Neither calculated nor measured, every value below is a machine-learned model's estimate of what the named method would find. Some random noise has been added.

The interface segregation energy (lowest-energy interface site minus semiconductor bulk site) that ML-estimated r2SCAN assigns to the Cl_i defect placed at the amorphous Al2Mg2O5-on-Si(001) interface (remark: an idealized interface; a learned potential made the glass) is about -4.96 eV.
In the case of the Se-on-Ge substitution where VSi2 (CrSi2 type) meets Ge(001) (remark: an idealized interface), the interfacial segregation energy (energy at the preferred interface site, taking the semiconductor interior as zero) from ML-estimated r2SCAN is -1.9 eV.
If you need the segregation energy (final minus initial energy as the dopant leaves the semiconductor interior for the best interface site) for the C-on-Si substitution in the interfacial region of CuS2/Si(110) (remark: an idealized interface), ML-estimated r2SCAN gives -0.2 eV.
Entry for a single Mg atom replacing Si sitting between the Ti5Sn3 film and the Si(001) surface (remark: an idealized interface): ML-estimated r2SCAN best-site segregation energy = -3.3 eV.
With exchange and correlation described by ML-estimated r2SCAN, the segregation energy (energy change on moving the dopant from inside the semiconductor to its most stable interface site) for one Hf atom in an interstitial position where YH2 meets Si(001) (remark: an idealized interface) is -1.58 eV.
The segregation energy (energy change on moving the dopant from inside the semiconductor to its most stable interface site) for the Ru interstitial located at the Ge(001)/Ag (fcc) boundary (remark: an idealized interface), according to ML-estimated r2SCAN, is -1.87 eV.
